Approximate values from a learned model for possibly hypothetical materials (not simulated directly)

strontium silver antimonide (SrAg₂Sb₂) (I4/mmm, no. 139) / ML-r2SCAN, quasi-harmonic to first order / mean linear thermal expansion at 300 K by r2SCAN 20.7 10⁻⁶/K
scandium aluminum oxide (Sc₃Al₅O₁₂) (Ia3̄d, no. 230), temperature: 300 / ML-r²SCAN / mean lattice thermal conductivity with one isotope of each element at 300 K by the Boltzmann equation in r2SCAN 5.3 W/(m K)
calcium manganese phosphide (CaMn₂P₂) (I4/mmm, no. 139), temperature: 300 / ML-r²SCAN / mean lattice thermal conductivity with one isotope of each element at 300 K by the Boltzmann equation in r2SCAN 5.5 W/(m K)
CaIrGe2P (I4mm), (110) surface / ML-GGA-PBEsol / surface energy 1.06 J/m2